Estimated by a model fitted to DFT

With ML-r2SCAN+rVV10, we obtain for La2SiO5(100)/SrCl2(110) an interfacial work of separation of 0.72 J/m².
With ML-r2SCAN+rVV10, we obtain for Mo2C(101)/Pr2O2Te(101) (remark: this method failed a lab check: work of separation) an interfacial work of separation of 1.81 J/m².
With ML-r2SCAN+rVV10, we obtain for TiAlN2(110) [rock salt (100)]/MgAu(100) an interfacial work of separation of 1.38 J/m².
With ML-r2SCAN+rVV10, we obtain for PdCoO2(01-15)/tetragonal PbTiO3(100) (remark: this method failed a lab check: work of separation) an interfacial work of separation of 1.62 J/m².
Calculations on the tetragonal zirconia-structured ZrO2(101)/CuZn(110) interface with ML-r2SCAN+rVV10 (remark: this method failed a lab check: a work of adhesion's change between two substrates) yield an interfacial work of separation of 0.73 J/m².
With ML-r2SCAN+rVV10, we obtain for PdGa(111)/ScAl3C3(0001) (remark: this method failed a lab check: work of separation) an interfacial work of separation of 3.08 J/m².
With ML-r2SCAN+rVV10, we obtain for Ba3SnO(100)/ThOS(001) (remark: this method failed a lab check: work of separation) an interfacial work of separation of 1.23 J/m².
With ML-r2SCAN+rVV10, we obtain for MoB2(10-14)/Ir2P(100) an interfacial work of separation of 4.88 J/m².
Calculations on FeSi(100)/TiO2(110) (P4_2/mnm) with ML-r2SCAN+rVV10 yield an interfacial work of separation of 1.44 J/m².
With ML-r2SCAN+rVV10, we obtain for Na(110)/Pt2Si(100) an interfacial work of separation of 2 J/m².
Calculations on Ir3Si(101)/V5Si3(101) with ML-r2SCAN+rVV10 yield an interfacial work of separation of 5.02 J/m².
With ML-r2SCAN+rVV10, we obtain for the PbWO4(101)/Zn(0001) interface (remark: this method failed a lab check: a work of adhesion's change between two substrates) an interfacial work of separation of 0.45 J/m².
Calculations on ZrW2(111)/TbMg(110) with ML-r2SCAN+rVV10 yield an interfacial work of separation of 3.18 J/m².
Calculations on Zr3Ge(100)/NaCl(100) with ML-r2SCAN+rVV10 (remark: this method failed a lab check: work of separation) yield an interfacial work of separation of 0.81 J/m².
Calculations on Ag(001) on MgF2(101) (rutile structure) with ML-r2SCAN+rVV10 (remark: this method failed a lab check: a work of adhesion's change between two substrates) yield an interfacial work of separation of 0.45 J/m².
With ML-r2SCAN+rVV10, we obtain for PdCoO2(01-12)/Zr2InN(0001) an interfacial work of separation of 4.27 J/m².